Estimates from a network trained on simulations for real and hypothetical materials:

When CdCa2WO6 in R-3 is calculated with ML-DFT (r2SCAN), the mean electron effective mass is 1.99 electron masses.
We ran ML-r2SCAN+rVV10 on Cu2HgSiTe2Se2 in No. 42 (remark: without LO-TO splitting) and found that its highest zone-center phonon frequency is 381 cm⁻¹.
When the (010) La3PtC surface in No. 62 is calculated with ML-r2SCAN+rVV10, the surface energy is 0.96 J/m².
We ran ML-r2SCAN+rVV10 with HSE06 band edges on Ir(001) on InTaO4(010) (wolframite structure) and found that its electron barrier is 1.95 eV.
When Rh alloyed with Ba (T = 650 K) is calculated with ML-DFT (r2SCAN), the free energy of segregation to grain boundaries is -2.16 eV.
We ran ML-RPBE on the (001) ZrFe2Si2 surface in No. 139 and found that its adsorption energy of H by RPBE is -0.19 eV.
When the (010) surface of Ca3Rh4Al7 in Immm is calculated with an ML model of the study of adsorption in HSE06+D4 (starting from r2SCAN's structures), the adsorption energy of CO by HSE06+D4 is -1.70 eV.
We ran ML-r2SCAN+rVV10 on double-layer ScBr3 (remark: this method failed a lab check) and found that its work of separation is 0.179 J/m².
We ran ML-r2SCAN+rVV10 on the (010) CaY2Te4 surface in No. 74 and found that its ionization potential is 5.22 eV.
We ran ML-r2SCAN with HSE06 band edges on Hf5Sn3 on diamond(100) (remark: this method failed a lab check) and found that its electron barrier is 3.90 eV.
We ran ML-DFT (r2SCAN) on the (100) Sr2AcTa4InN10 surface in No. 31 and found that its surface energy is 1.33 J/m².
When Cu2H6BrN2ClF2 in Cmcm is calculated with ML-r2SCAN+rVV10, the predicted band gap is 1.22 eV.
We ran ML-DFT (r2SCAN) on Ti3Re2AgCd in No. 65 and found that its formation energy is -0.29 eV per atom.
We ran ML-r2SCAN+rVV10 on Bi10PdC3Cl12O17 in C2/m and found that its shear modulus is 20.4 GPa.
When Ba5La3Ga2Pt2O11 in No. 164 is calculated with ML-DFT (r2SCAN), the formation energy is -2.73 eV per atom.
We ran ML-r2SCAN+rVV10 with HSE06 band edges on single-layer α-In2Se3 (octahedral In down) supported on Rh(100) (remark: this method failed a lab check) and found that its electron barrier is -0.05 eV.